Machine-learning estimates, not calculations

According to surrogate r2SCAN+rVV10, a scandium monogermanide (111) (Cmcm)/TmTl(111) (Pm-3m) junction has a W_sep of 1.86 J/m2.

At the surrogate r2SCAN+rVV10 level, a FeAl6(001) (Cmcm)/MgO2H2(0001) (P-3m1) junction (remark: this method failed a lab check: work of separation) shows a W_sep of 0.56 J/m2.

According to surrogate r2SCAN+rVV10, a TbMg(100) (Pm-3m)/SrMg2N2(0001) (P-3m1) junction (remark: this method failed a lab check: work of separation) has a W_sep of 1.63 J/m2.

At the surrogate r2SCAN+rVV10 level, P-3m1 SrZn2P2(10-11) on P42/mmc PtS(110) shows a W_sep of 1.46 J/m2.

At the surrogate r2SCAN+rVV10 level, a cesium lead bromide (100) (Pm-3m)/cuprous chromite (1-102) (R-3m) junction shows a W_sep of 0.68 J/m2.

At the surrogate r2SCAN+rVV10 level, a trimolybdenum silicide (100) (Pm-3n)/barium hexafluorostannate (01-12) (R-3) junction (remark: this method failed a lab check: work of separation) shows a W_sep of 0.74 J/m2.

According to surrogate r2SCAN+rVV10, a dimolybdenum boride (001) (I4/mcm)/platinum(110) (Fm-3m) junction has a W_sep of 5.4 J/m2.

According to surrogate r2SCAN+rVV10, a zirconium silicon sulfide (001) (P4/nmm)/platinum(II) sulfide (101) (P4_2/mmc) junction (remark: this method failed a lab check: work of separation) has a W_sep of 0.73 J/m2.

At the surrogate r2SCAN+rVV10 level, Pm-3m CuAu3(100) on Pm-3m VIr3(111) shows a W_sep of 3.78 J/m2.

According to surrogate r2SCAN+rVV10, a PrCd(110) (Pm-3m)/molybdenum dioxide (101) (P4_2/mnm) junction has a W_sep of 2.59 J/m2.

At the surrogate r2SCAN+rVV10 level, Ta-terminated ε-TaN-structured tantalum nitride (0001) covered by thallium(0001) (remark: this method has passed no lab check, and failed one on pairs that react) shows a W_sep of 2.8 J/m2.

According to surrogate r2SCAN+rVV10, a dititanium oxide (0001) (P-3m1)/Ti3Ge(101) (I-4) junction has a W_sep of 4.05 J/m2.

According to surrogate r2SCAN+rVV10, Pm-3m SrMg(100) on F-43m VFeSb(100) (remark: this method failed a lab check: work of separation) has a W_sep of 2.21 J/m2.

At the surrogate r2SCAN+rVV10 level, a dimolybdenum carbide (101) (Pbcn)/chromium(110) (Im-3m) junction shows a W_sep of 4.2 J/m2.

According to surrogate r2SCAN+rVV10, lanthanum oxyorthosilicate (−101) covered by titanium nitride (001) (remark: this method failed a lab check: a work of adhesion's change between two substrates) has a W_sep of 1.05 J/m2.

At the surrogate r2SCAN+rVV10 level, an arsenic pentoxide (100) (P2_12_12_1)/iron diarsenide (101) (Pnnm) junction shows a W_sep of 1.78 J/m2.

At the surrogate r2SCAN+rVV10 level, Si-terminated lanthanum oxyorthosilicate (010) covered by tantalum(110) (remark: this method failed a lab check: a work of adhesion's change between two substrates) shows a W_sep of 1.38 J/m2.

At the surrogate r2SCAN+rVV10 level, a titanium aluminide (110) (P4/mmm)/sodium azide (01-12) (R-3m) junction (remark: this method failed a lab check: work of separation) shows a W_sep of 0.71 J/m2.

According to surrogate r2SCAN+rVV10, Fd-3m PrMg2(100) on I4/mcm Zr2Ni(110) has a W_sep of 2.58 J/m2.

According to surrogate r2SCAN+rVV10, P63/mmc Ti2GaN(0001) on Fd-3m LaRh2(110) has a W_sep of 4.26 J/m2.

At the surrogate r2SCAN+rVV10 level, W-terminated tungsten carbide (0001) covered by yttrium(0001) (remark: this method has passed no lab check, and failed one on pairs that react) shows a W_sep of 3.22 J/m2.

According to surrogate r2SCAN+rVV10, a lanthanum tristannide (111) (Pm-3m)/TaNi2(110) (I4/mmm) junction has a W_sep of 2.79 J/m2.

At the surrogate r2SCAN+rVV10 level, a xenon tetrafluoride (10-2) (P2_1/c)/potassium niobate (010) (Amm2) junction shows a W_sep of 1.55 J/m2.

According to surrogate r2SCAN+rVV10, a Nb3Te(100) (Pm-3n)/LuMg(100) (Pm-3m) junction has a W_sep of 3.22 J/m2.

At the surrogate r2SCAN+rVV10 level, a rhenium(0001) (P6_3/mmc)/cadmium sulfide (110) (F-43m) junction (remark: this method failed a lab check: work of separation) shows a W_sep of 2.03 J/m2.

According to surrogate r2SCAN+rVV10, a barium orthostannate (001) (I4/mmm)/rubidium auride (110) (Pm-3m) junction has a W_sep of 0.43 J/m2.

According to surrogate r2SCAN+rVV10, a CuAu3(100) (Pm-3m)/manganese(II) fluoride (100) (P4_2/mnm) junction (remark: this method failed a lab check: work of separation) has a W_sep of 0.62 J/m2.

According to surrogate r2SCAN+rVV10, a Ru2Si(001) (Pnma)/arsenic telluride (100) (C2/m) junction (remark: this method failed a lab check: work of separation) has a W_sep of 1.59 J/m2.

At the surrogate r2SCAN+rVV10 level, a gallium antimonide (110) (F-43m)/magnesium orthogermanate (110) (Fd-3m) junction shows a W_sep of 1.59 J/m2.

According to surrogate r2SCAN+rVV10, a HfRu(100) (Pm-3m)/pentavanadium trisilicide (110) (I4/mcm) junction has a W_sep of 5.56 J/m2.

According to surrogate r2SCAN+rVV10, R-3m PdCoO2(01-12) on I4/mmm SnF4(001) (remark: this method failed a lab check: work of separation) has a W_sep of 0.53 J/m2.

At the surrogate r2SCAN+rVV10 level, a Cu3Al(100) (Pmmn)/nickel arsenide (10-10) (P6_3/mmc) junction shows a W_sep of 1.95 J/m2.